ML-r²SCAN+rVV10 gives Sr₁₂Se₉S₂O (R32) a mean atomic volume of 28.8 Å³ per atom.

ML-r2SCAN meta-GGA gives rock-salt CrS a F_vib(1000 K) of -342 meV/atom.